Machine-learning estimates for possibly hypothetical materials (not calculations).

Q: What does ML-r2SCAN give for Ho2Mn(SO4)2(TeO3)2 [P-1, no. 2] (at 300 K)?
A: The lattice thermal conductivity κ_pure of isotopically pure material is 1.62 W/(m K).

Task: estimate the ML-r2SCAN result for PrInS3 [Pna2_1, no. 33] (at 300 K).
Answer: lattice thermal conductivity κ_pure of isotopically pure material 1.46 W/(m K)

Q: What does ML-r2SCAN+rVV10 give for WMo2Te6 [P-6m2, no. 187] (temperature: 300)?
A: The lattice contribution to the thermal conductivity at 300 K (directional average, single isotope per element, r2SCAN + BTE) is 19.1 W/(m K).

Task: estimate the ML-r2SCAN+U result for LiNiVO4 [P2/c] (at 300 K).
Answer: lattice thermal conductivity κ_pure of isotopically pure material 6.8 W/(m K)

Q: What does ML-r2SCAN give for RaZrAg2S4 [P-1] (at 300 K)?
A: The lattice thermal conductivity κ_pure of isotopically pure material is 0.60 W/(m K).

Task: estimate the ML-r2SCAN result for CsRbLi2TiO4 [P-1, no. 2] (at 300 K).
Answer: lattice thermal conductivity κ_pure of isotopically pure material 1.12 W/(m K)

Task: estimate the ML-r2SCAN result for CdBe4S5 [P2_13, no. 198] (at 300 K).
Answer: lattice thermal conductivity κ_pure of isotopically pure material 11.6 W/(m K)

Q: What does ML-r2SCAN+rVV10 give for RbKSe [P4/nmm, no. 129]?
A: The lattice contribution to the thermal conductivity at 300 K (directional average, single isotope per element, r2SCAN + BTE) is 1.15 W/(m K).

Task: estimate the ML-r2SCAN+U result for K2Ni3TeO8 [P2_1/c, no. 14] (at 300 K).
Answer: lattice thermal conductivity κ_pure of isotopically pure material 4.6 W/(m K)

Q: What does ML-r2SCAN+rVV10 give for Li2CuVSe2S2 [Pmm2, no. 25]?
A: The lattice contribution to the thermal conductivity at 300 K (directional average, single isotope per element, r2SCAN + BTE) is 4.7 W/(m K).

Q: What does ML-r2SCAN+rVV10 give for KMgP [P4/nmm, no. 129] (at 300 K)?
A: The lattice thermal conductivity κ_pure of isotopically pure material is 5.7 W/(m K).

Q: What does ML-r2SCAN give for LiNbO3 [R3c, no. 161] (at 300 K)?
A: The lattice thermal conductivity κ_pure of isotopically pure material is 5.0 W/(m K).

Task: estimate the ML-r2SCAN+rVV10 result for Rb2NpPu2S6 [C2/m, no. 12].
Answer: lattice contribution to the thermal conductivity at 300 K (directional average, single isotope per element, r2SCAN + BTE) 2.14 W/(m K)

Task: estimate the ML-r2SCAN+rVV10 result for KInSe2 [I4/mcm, no. 140] (temperature: 300).
Answer: lattice contribution to the thermal conductivity at 300 K (directional average, single isotope per element, r2SCAN + BTE) 2.17 W/(m K)

Q: What does ML-r2SCAN give for Sr2Mg5Cd3O10 [I4_1/amd, no. 141]?
A: The lattice contribution to the thermal conductivity at 300 K (directional average, single isotope per element, r2SCAN + BTE) is 3.9 W/(m K).

Q: What does ML-r2SCAN give for Tl3Ba2US6 [C2/m, no. 12]?
A: The lattice contribution to the thermal conductivity at 300 K (directional average, single isotope per element, r2SCAN + BTE) is 0.75 W/(m K).